Estimated by a model fitted to DFT

We ran estimated r2SCAN+rVV10 on the La₂O₂Se(0001) (P3̄m1)/SrGd₂O₄(100) (Pnma) interface and found that its separation work is 0.6 J m⁻².
When an Au(111)/LiF(001) (rock salt type) stack is calculated with estimated r2SCAN+rVV10 (remark: this method failed a lab check: a work of adhesion's change between two substrates), the ideal work of separation (W_sep) is 0.41 J m⁻².
We ran estimated r2SCAN+rVV10 on the ThRh₃(111) (Pm3̄m)/TmAu(111) (Pm3̄m) interface and found that its separation work is 3.07 J m⁻².
We ran estimated r2SCAN+rVV10 on the Ti(0001) (P6₃/mmc)/SrS₂(100) (I4/mcm) interface (remark: this method failed a lab check: work of separation) and found that its separation work is 3.78 J m⁻².
When the MgAu(110) (Pm3̄m)/Pd₃B(001) (Pnma) interface is calculated with estimated r2SCAN+rVV10, the separation work is 2.69 J m⁻².
We ran estimated r2SCAN+rVV10 on Pnma CaSnO3(001) on P42/mnm CoF2(100) and found that its separation work is 2.06 J m⁻².
We ran estimated r2SCAN+rVV10 on Cmce Ga(111) on P63/mmc AuSn(10-10) and found that its separation work is 1.38 J m⁻².
We ran estimated r2SCAN+rVV10 on Pm-3m HfRu(110) on Pnma SrCaGe(001) (remark: this method failed a lab check: work of separation) and found that its separation work is 1.81 J m⁻².
We ran estimated r2SCAN+rVV10 on the W₂C(010) (Pbcn)/Li₃As(101̄1) (P6₃/mmc) interface (remark: this method failed a lab check: work of separation) and found that its separation work is 2.12 J m⁻².
We ran estimated r2SCAN+rVV10 on the LaRu₂(110) (Fd3̄m)/Sr₂GeSe₄(010) (Ama2) interface (remark: this method failed a lab check: work of separation) and found that its separation work is 1.36 J m⁻².
When the Ba₃P₂O₈(0001) (R3̄m)/IrF₃(011̄2) (R3̄c) interface is calculated with estimated r2SCAN+rVV10, the separation work is 0.49 J m⁻².
When a Ce(001)/Ta-terminated Ta₂N(101̄1) (ε-Fe2N type) stack is calculated with estimated r2SCAN+rVV10 (remark: this method has passed no lab check, and failed one on pairs that react), the ideal work of separation (W_sep) is 3.77 J m⁻².
When the Ta₅B₆(010) (Cmmm)/Rb₂SnCl₆(100) (Fm3̄m) interface is calculated with estimated r2SCAN+rVV10 (remark: this method failed a lab check: work of separation), the separation work is 0.45 J m⁻².
We ran estimated r2SCAN+rVV10 on Pm-3m BaMoO3(110) on Pnnm FeAs2(010) (remark: this method failed a lab check: work of separation) and found that its separation work is 0.96 J m⁻².
When the BaPd(010) (Cmcm)/Cu₃NbS₄(110) (P4̄3m) interface is calculated with estimated r2SCAN+rVV10 (remark: this method failed a lab check: work of separation), the separation work is 1.34 J m⁻².
We ran estimated r2SCAN+rVV10 on P-62m Pd2Si(11-21) on I4/mcm Nb5Si3(110) and found that its separation work is 3.69 J m⁻².